Surrogate-model predictions

[surrogate r2SCAN+rVV10] Pnma PtSi(100) on Im-3m Na(110): W_sep = 1.6 J/m^2
[surrogate r2SCAN+rVV10] orthorhombic AuSn4(010) on a hexagonal Tm(0001) substrate: W_sep = 2.7 J/m^2
[surrogate r2SCAN+rVV10] cubic CdTe(110) on a tetragonal CsAgO(101) substrate: W_sep = 0.5 J/m^2
[surrogate r2SCAN+rVV10] Pnma NiGe(101) on Fd-3m ZrW2(110): W_sep = 4.3 J/m^2
[surrogate r2SCAN+rVV10] CsCl-type SmRh(100) on a cubic KBr(100) substrate (remark: this method failed a lab check: work of separation): W_sep = 0.5 J/m^2
[surrogate r2SCAN+rVV10] I41/amd CaCrO4(100) on P42/nmc ZrO2(101): W_sep = 1.1 J/m^2
[surrogate r2SCAN+rVV10] Pm-3m YbIn(111) on Pnma GdAlO3(110) (remark: this method failed a lab check: work of separation): W_sep = 1.3 J/m^2
[surrogate r2SCAN+rVV10] orthorhombic Pd3S(001) on a cubic LaRh2(110) substrate: W_sep = 3.7 J/m^2
[surrogate r2SCAN+rVV10] P63/mmc Cd(0001) on P4/nmm WO3(001) (remark: this method failed a lab check: work of separation): W_sep = 0.6 J/m^2
[surrogate r2SCAN+rVV10] Ni(001) on BaWO4(001) (scheelite structure) (remark: this method failed a lab check: a work of adhesion's change between two substrates): W_sep = 1 J/m^2
[surrogate r2SCAN+rVV10] orthorhombic LaScO3(001) on a tetragonal Sr2ZnN2(001) substrate: W_sep = 0.8 J/m^2
[surrogate r2SCAN+rVV10] Pm-3m CoGa(110) on Fd-3m Ge(100) (remark: this method failed a lab check: work of separation): W_sep = 2.5 J/m^2
[surrogate r2SCAN+rVV10] fluorite-type PtIn2(110) on an orthorhombic CaZrO3(100) substrate (remark: this method failed a lab check: work of separation): W_sep = 0.9 J/m^2
[surrogate r2SCAN+rVV10] rhombohedral Ti2O3(11-20) on a fcc Au(111) substrate: W_sep = 1.2 J/m^2
[surrogate r2SCAN+rVV10] Cmcm Nb2B3(010) on Fm-3m Fe3Si(111): W_sep = 5.1 J/m^2
[surrogate r2SCAN+rVV10] bcc W(111) on a rhombohedral Bi4Se3(0001) substrate: W_sep = 2.3 J/m^2
[surrogate r2SCAN+rVV10] R-3 ZnSnF6(01-12) on Pnma LaFeO3(110): W_sep = 1.1 J/m^2
[surrogate r2SCAN+rVV10] hexagonal MgB2(10-11) on a rhombohedral Y2C(0001) substrate: W_sep = 2.5 J/m^2
[surrogate r2SCAN+rVV10] hexagonal Re(0001) on an orthorhombic InS(100) substrate (remark: this method failed a lab check: work of separation): W_sep = 1.8 J/m^2
[surrogate r2SCAN+rVV10] C40 TaGe2(10-10) on a hexagonal Ti2GaC(0001) substrate: W_sep = 4 J/m^2
[surrogate r2SCAN+rVV10] cubic SnF3(110) on an orthorhombic LaYO3(001) substrate: W_sep = 1.2 J/m^2
[surrogate r2SCAN+rVV10] hexagonal Ru(10-11) on a bcc Ra(110) substrate: W_sep = 2.2 J/m^2
[surrogate r2SCAN+rVV10] Mo(110)/V2C(111) (ζ-Fe2N structure) interface (remark: this method has passed no lab check, and failed one on pairs that react): W_sep = 4.5 J/m^2
[surrogate r2SCAN+rVV10] Fm-3m VN(100) on Fm-3m CoSi2(111): W_sep = 1.5 J/m^2
[surrogate r2SCAN+rVV10] I4/mmm TiGa3(001) on Fm-3m ZrN(100): W_sep = 2 J/m^2
[surrogate r2SCAN+rVV10] Pnna BiTaO4(010) on P21/c Ba2Bi2O5(100): W_sep = 0.4 J/m^2
[surrogate r2SCAN+rVV10] monoclinic ZrS3(001) on a hexagonal CrSi2(10-10) substrate: W_sep = 1.8 J/m^2
[surrogate r2SCAN+rVV10] trigonal SiTe2(0001) on a rhombohedral ZnSnF6(01-12) substrate (remark: this method failed a lab check: work of separation): W_sep = 0.2 J/m^2
[surrogate r2SCAN+rVV10] bcc V(100) on a zinc-blende BeTe(100) substrate (remark: this method failed a lab check: work of separation): W_sep = 2.3 J/m^2
[surrogate r2SCAN+rVV10] P63/mmc Sr(10-11) on Pnma Ni3B(010): W_sep = 2.7 J/m^2
[surrogate r2SCAN+rVV10] trigonal CaCd2P2(10-11) on a SiO2(100) (P41212) substrate: W_sep = 1.8 J/m^2
[surrogate r2SCAN+rVV10] orthorhombic SrSn(010) on a cubic HoTl(111) substrate: W_sep = 1.2 J/m^2